Machine-learning estimates, not calculations

Formula, Functional, Remark, Work per unit area to separate the interface into two free surfaces [J/m²]
film of CoSi(110) (P213) on Mo5Ge3(110) (I4/mcm), ML-estimated r²SCAN+rVV10, -, 3.48
film of Sr2Ru3O10(100) (C2/m) on PdHg(110) (P4/mmm), ML-estimated r²SCAN+rVV10, -, 0.73
Pm-3m PdCu3(110) on Cmcm CaPtO3(110), ML-estimated r²SCAN+rVV10, this method failed a lab check: work of separation, 2.85
film of ScPt3(110) (Pm-3m) on SrIn2O4(001) (Pnma), ML-estimated r²SCAN+rVV10, this method failed a lab check: work of separation, 1.9
film of TiGe2(001) (Fddd) on RbLaS2(10-14) (R-3m), ML-estimated r²SCAN+rVV10, this method failed a lab check: work of separation, 0.78
film of Nb2B3(010) (Cmcm) on V3S(110) (I-42m), ML-estimated r²SCAN+rVV10, -, 4.76
film of Rb2Se3(010) (Cmc21) on BaTiO3(100) (Amm2), ML-estimated r²SCAN+rVV10, -, 0.75
R-3m AgScO2(01-12) on Pa-3 RuTe2(100), ML-estimated r²SCAN+rVV10, -, 0.64
film of KPrS2(0001) (R-3m) on HfO2(111) (Fm-3m), ML-estimated r²SCAN+rVV10, -, 0.3
film of LiF(100) (Fm-3m) on ZnS(100) (F-43m), ML-estimated r²SCAN+rVV10, -, 0.41
film of AlB2(0001) (P6/mmm) on GaSb(111)A (F-43m), ML-estimated r²SCAN+rVV10, this method failed a lab check: work of separation, 1.04
film of LaCu2(0001) (P6/mmm) on Sb(0001) (R-3m), ML-estimated r²SCAN+rVV10, -, 1.62